At the ML-r²SCAN+rVV10 with HSE06 band edges level, antisite sulfur on the aluminum sublattice in triclinic AlAsS$_4$ in P-1 (remark: further charges may be stable) shows a (+1/0) defect level above the top of the valence band of 0.92 eV.